# Values estimated by a neural network (not first-principles results)

formula	symmetry	case	method	formation energy [eV]
tetragonal CaZr2N3	#139	neutral point defect V_Ca, calcium-rich environment	ML-r2SCAN	2.1